Estimates, from a fitted model

# ML-estimated bulk modulus [GPa]; ML-estimated thermal conductivity [W/(m K)]; ML-estimated atomic volume [Å^3]; ML-estimated enthalpy of formation [eV/atom]; ML-estimated temperature of fusion [K]
cubic CaAs0.48B5.52 (space group Pm-3m) 154 16.9 10.52 -0.45 2532
Rb2SCl6 16.0 0.83 27.2 -1.2 759
Gd1.88Bi0.12Ir2O7 193 4.55 12.35 -2.2 1904
Zr3C2 166 29.4 15.40 -1.0 2873
neodymium magnesium titanate (Nd2MgTiO6) 152 3.09 11.93 -3.6 2260
diphosphorus trisulfide (P2S3) 13.7 2.91 23.1 -0.25 576
orthorhombic CeNiP3 (space group Pbcm) 116 3.39 17.23 -1.0 1493
NbVCr 211 33.2 14.74 -0.04 1982
Fe2Ge2Sc0.9La0.1 121 5.1 15.32 -0.49 1513
Ta2W3 264 93 16.62 -0.10 3224
Yb4Mn2Sn5 57 2.12 24.5 -0.55 1230
GeMoO4 221 7.6 10.32 -2.0 1532
Nb0.39Mo0.61 228 128 16.37 -0.12 2536
MnAl0.92Si0.08Cu2 112 46.6 13.10 -0.17 1302
O3P 23.3 5.7 13.70 -2.1 577
CaHf4 75 17.9 24.8 0.01 1837
Tm2Hg3O6 90 2.40 15.20 -2.1 1402
Li9SmAl3H21 34.8 3.03 9.16 -0.34 809
cubic rubidium copper trifluoride (RbCuF3) (space group Pm-3m) 54 2.34 14.15 -2.4 1080
NiPdO2 179 45.8 10.54 -1.0 1709
O8Sm7Te3Tl 83 1.88 20.0 -3.1 2009
AgSbGeO5 107 3.15 12.99 -1.5 1316
SnV2S7 32.9 1.86 20.6 -0.71 995
PbMn2O5 122 2.59 11.87 -1.7 1486
Ta2CTe 94 15.9 16.80 -0.53 2181
Cu2Si 134 71 12.76 -0.06 1082
P2Zn4O9 73 3.22 12.51 -2.3 1401
SrTi(ZrO3)3 157 1.62 12.37 -3.6 2215
Sm1.92Bi0.08Ru2O7 189 3.18 12.29 -2.4 1900
HfTaZrTi (space group Im-3m) 101 17.2 20.4 -0.05 1799
K9FeSbP3 18.6 1.02 33.8 -0.49 963
Hg11Rh2 49.8 15.6 21.9 -0.05 562